Estimated by a model fitted to DFT

{"compound": "VB (010)/GdSb (100) interface", "method": "ML-predicted r²SCAN+rVV10", "W_sep [J m⁻²]": 2.7}
{"compound": "NbAu2 (10-10)/RbTbS2 (10-14) interface", "method": "ML-predicted r²SCAN+rVV10", "remark": "this method failed a lab check: work of separation", "W_sep [J m⁻²]": 1.99}
{"compound": "Fm-3m Cu(100) on R-3m BaTiF6(11-20)", "method": "ML-predicted r²SCAN+rVV10", "remark": "this method failed a lab check: work of separation", "W_sep [J m⁻²]": 0.38}
{"compound": "PaAs (100)/monoclinic MoO2 (010) interface", "method": "ML-predicted r²SCAN+rVV10", "W_sep [J m⁻²]": 2.23}